Surrogate-model predictions for materials that may not exist (not first-principles results):

Within ML-r²SCAN, orthorhombic Cr₂ZrAl in Pmma, #51 is found to have a volume of 17 Å³/atom. Within ML-r2SCAN+rVV10 shifted to the HSE06 gap, SnSiSe4 in P-42c is found to have a photovoltaic efficiency limit of a 0.5 μm film from direct optical transitions of 23 %.